Crystal	Space group	Functional	Result
Ni$_{7}$Pt$_{2}$Ga$_{2}$	Imm2, #44	ML-r2SCAN meta-GGA	ΔH$_{f}$ -0.2 eV/atom
interface between Nb$_{6}$C$_{5}$ and 6H-SiC(0001)	-	ML-r2SCAN meta-GGA	energy per unit interface area 1.6 J/m2